ML estimates for materials that may not exist (not first-principles results).

At the ML model of the study of adsorption in HSE06 (starting from r2SCAN's structures) level, monoclinic CoFe2Se4(312) surface (C2/m) shows a NH3 adsorption energy (HSE06) of -0.7 eV.

At the ML-RPBE level, cubic BaAu4Ge12(311) surface (Im-3) shows an adsorption energy of atomic hydrogen at the GGA-RPBE level of 0.0 eV.

According to an ML model of the study of adsorption in HSE06 (starting from r2SCAN's structures), tetragonal ScTi4MoPtN4(100) surface (I4mm) has a COOH adsorption energy (HSE06) of -2.1 eV.

According to ML-BEEF-vdW, on RPBE's structures, cubic VCoIrZn(331) surface (F-43m) has an adsorption energy ΔE_S calculated with the BEEF-vdW functional of -2.4 eV.

According to ML-RPBE, orthorhombic ordered Sr0.5Ca1.5Ge0.5Si0.5(120) surface (Pmn21) has an adsorption energy of atomic hydrogen at the GGA-RPBE level of -0.4 eV.

According to ML-RPBE, hexagonal Nb2PdCu3(10-10) surface (P63/mmc) has a DFT-RPBE CO adsorption energy of -2.0 eV.

According to an ML model of the study of adsorption in HSE06 (starting from r2SCAN's structures), orthorhombic hafnium monoboride(111) surface (Cmcm) has a CO adsorption energy (HSE06) of -2.4 eV.

According to ML-DFT (r2SCAN), monoclinic ordered Hf0.5Zr2.5C2(201) surface (C2/m) has a r2SCAN-calculated sulfur adsorption energy ΔE_S of -3.9 eV.